1. non-crystalline Ge0.75Sr0.25O1.75: an ML model of a learned potential density 3.8 g/cm³
2. non-crystalline Ge0.19Si0.32As0.12Se0.37: an ML model of a learned potential density 3.8 g/cm³
3. non-crystalline Si0.68Sr0.17Mg0.15O1.68: an ML model of a learned potential density 2.8 g/cm³
4. amorphous Y46Si31Al23 oxynitride with 25% N: an ML model of a learned potential density 4.1 g/cm³
5. amorphous As30Sb10Te60: an ML model of a learned potential density 5.6 g/cm³
6. amorphous As30Si18Te43Se9: an ML model of a learned potential density 4.5 g/cm³
7. amorphous Si81Co16Sr3 oxide: an ML model of a learned potential density 2.4 g/cm³
8. non-crystalline aluminum silicon oxynitride (Si/(Al+Si) = 0.43, N/(N+O) = 0.19): an ML model of a learned potential density 2.7 g/cm³
9. amorphous Al54Si33La13 oxide: an ML model of a learned potential density 3.2 g/cm³
10. non-crystalline silicon strontium oxynitride (Sr/(Si+Sr) = 0.13, N/(N+O) = 0.27): an ML model of a learned potential density 2.8 g/cm³
11. amorphous Ga49Al42Sr9 oxynitride with 30% N: an ML model of a learned potential density 3.8 g/cm³
12. amorphous Si70Mg30 oxynitride with 36% N: an ML model of a learned potential density 2.7 g/cm³